Compound  Space group  Functional  Surface energy γ [J/m^2]
Ca2NpO5(010)  C2/c  ML-r2SCAN  0.94